Machine-learning estimates for materials that may not exist (not calculations):

Task: estimate the ML-DFT-r2SCAN result for HfScCe (Pnma).
Answer: solar absorptance of an opaque sample 38.0 %

Q: What does ML-r²SCAN+rVV10 give for H25C20N3O9 (P21/c)?
A: The estimated dE_g/d ln V is 0.77 eV.